Estimates, from a fitted model

ML-estimated average volume per atom [Å^3]
CsCo(NO2)3 is 14.23
SrZnPdO3 is 13.59
KLaH8O7 (P-1) is 10.15
AuFe4Cl4 is 19.88
AgZnRhF6 is 13.08
Sr2GdMg3O7 is 12.80
Ni2Ge7 is 16.35
TlFeO2 is 15.91
TaTl2S3 is 24.9
Ca2YPtO6 is 12.47
Si(SrS2)2 (P21/c) is 24.3
La7H5Cl2O2Re (P21/m) is 19.84
Cs3Zr7BiBr20 is 32.2
K6Be8O11 is 13.14
BN3F2 (P21/c) is 12.62
Na2SrCdN6O12 is 13.10
Cu4Se3 is 17.94
Li3TlF6 is 11.10
Cu3H2C2Cl2P3 (P2/c) is 16.53
CrHIr8N2O3F6 is 12.44
NbRb8N2OF5 (Cc) is 23.5
Li4Ru2Ge3O12 is 10.82
Mg0.64Zn0.36SiN2 is 10.53
PrNi0.25Pt0.75W2O8 is 13.15
Mn2FeGe2 is 13.91
CsAuI4 is 42.5
Y4PClO8 is 13.95
GdAsH5CO7 is 10.62
Ca4TiAs4 is 25.4
Ta3PbSe6 is 23.1
GdSrFe2O5 is 12.56
InH2C6Se4N2Cl4 is 19.81